Approximate values from a learned model for possibly hypothetical materials (not simulated directly):

formula  space group  case  functional  surface formation energy [J m-2]
Sr2SnMoO6  R-3  (11-20) facet  ML-r²SCAN  1.06
SrYGaGeO6  Pc  (010) facet  ML-r²SCAN+rVV10  1.57
AlHfO4  P21/c  (100) facet  ML-r²SCAN+U  1.07
Sn2Cu2ThS5  C2/m  (10-1) facet  ML-r²SCAN+rVV10  0.40
Sc4OsZn3  Pmmm  (010) facet  ML-PBEsol  1.56
Na6CoRhSe6  P213  (201) surface  ML-r²SCAN+rVV10  0.55
Sc3Pt4Zn7  C2/m  (001) facet  ML-r²SCAN  1.25
TaNi2B4  Immm  (011) facet  ML-r²SCAN  2.64